Estimates, from a fitted model

For each compound: ML-estimated band gap [electron volts]; ML-estimated formation enthalpy [eV per atom]
Eu₀.₉₁Sr₀.₀₉Mg₂Bi₂ is 0.29 -0.71
B₂BaLi₄O₆ is 6.4 -2.68
Al₃LaS₆ is 3.2 -1.66
B₂ClO₄Sm is 6.1 -3.00
La₂S₈SeSnTi₂ is 1.0 -1.61
LiSTl is 1.8 -0.84
P₀.₉₆Ge₀.₀₄ is 1.2 -0.02
Cs₆I₄Se is 3.9 -1.65
AsCa₄OP is 1.8 -1.87
Sc₀.₉₈Eu₀.₀₂PO₄ (I4₁/amd) is 7.1 -3.29
Cu0.9Ag0.1F2 is 3.0 -1.80
Mg₃Sc₀.₀₄Sb₁.₉Te₀.₁ is 1.0 -0.52
S₀.₆Pd₀.₄ (R3̄) is 0.9 -0.29
Sr2HAs is 1.3 -0.98